Surrogate-model predictions

Cd (0001)/BaMg2As2 (0001)
functional: ML-predicted r2SCAN+rVV10
remark: this method failed a lab check: work of separation
separation work: 0.77 J m⁻²

YbIn (100)/Cr5B3 (112)
functional: ML-predicted r2SCAN+rVV10
separation work: 2.9 J m⁻²

ScPt (110)/hexagonal Co (10-10)
functional: ML-predicted r2SCAN+rVV10
separation work: 3.27 J m⁻²

VH2 (111)/Al5C3N (0001)
functional: ML-predicted r2SCAN+rVV10
remark: this method failed a lab check: work of separation
separation work: 0.82 J m⁻²

I-4 InPS4(100) on R-3m KNdTe2(10-11)
functional: ML-predicted r2SCAN+rVV10
separation work: 0.45 J m⁻²

NdB6 (111)/TaN (10-10) [P-62m]
functional: ML-predicted r2SCAN+rVV10
separation work: 3.39 J m⁻²

NbAu2 (10-10)/La4Ti3O12 (01-12)
functional: ML-predicted r2SCAN+rVV10
remark: this method failed a lab check: work of separation
separation work: 2.19 J m⁻²

Ti5Se4 (110)/MgCu2 (100)
functional: ML-predicted r2SCAN+rVV10
separation work: 1.31 J m⁻²